Machine-learning estimates, not calculations

Q: What does ML-predicted HSE give for an arsenic substitutional on tellurium adjacent to an yttrium substitutional on cadmium in CdTe?
A: The binding energy (positive if they attract) (Fermi level at the valence band's top) is 0.18 eV.